Surrogate-model predictions

With estimated r2SCAN+rVV10, we obtain for P42/mnm Bi2MgO6(100) on F-43m ZnSe(110) a work of separation per unit area of 1.32 J/m².
With estimated r2SCAN+rVV10, we obtain for Ta$_{2}$Si(112) on hexagonal C(0001) a work of separation per unit area of 1.4 J/m².